Compound, Symmetry, System, Functional, Remark, Result
Bi2CdS4 (bismuth cadmium sulfide), R-3m, temperature: 300, ML-r²SCAN+D4, -, "isotopically pure average lattice thermal conductivity at 300 K (r2SCAN, BTE) 1.99 W/m-K"
Ge1 Ir1 Na2 Ni1 Si1, R3m, -, ML-r2SCAN, -, plasma energy 4.63 eV
As1 Ge2 P3 Zn2, C2, -, ML-r2SCAN, -, high-frequency dielectric constant ε∞ 11.1
"yttrium indium oxide/KxNa1−xSbO3 (x = 0.5) heterojunction, (001) orientation, at the in-plane lattice constant of Ba0.5Pb0.5TiO3", -, -, an ML model of a dielectric-dependent hybrid + spin-orbit coupling, this method failed a lab check, conduction-band offset (K0.5Na0.5SbO3 minus YInO3) -3.36 eV
"cadmium selenide/In0.25Al0.125Ga0.625As heterojunction, (001) orientation, at the in-plane lattice constant of Ge", -, -, ML-HSE06 + spin-orbit coupling, this method failed a lab check, valence-band offset (CdSe minus In0.25Al0.125Ga0.625As) -0.63 eV
BaCa2La intermetallic, P4/mmm, "neutral V_Ca defect, calcium-rich environment", ML-r2SCAN, -, energy of formation 1.02 eV
Rb2HgS, Fm-3m, -, ML-r²SCAN+rVV10, -, modulus of rigidity (G) 11.8 GPa
film of tantalum digermanide on gallium nitride (10-10), -, -, ML-r²SCAN with HSE06 band edges, this method failed a lab check, electron barrier height 0.75 eV